Calculated results with some random noise added

We ran approximate HSE06 on a nearest-neighbor N(O)–F(i) pair in α-quartz SiO2 (remark: N_O–F_i can rearrange into a lower defect) and found that its trap level Et − Ev (0/+1) is 1.82 eV.
When La on Hf's site next to Ta on Hf's site in HfO2 (Pca21) is calculated with approximate HSE06, the pair binding energy ((La(Hf)–Ta(Hf))^{0} from La(Hf)^{-1} + Ta(Hf)^{+1}, isolated defects minus complex) is 0.17 eV.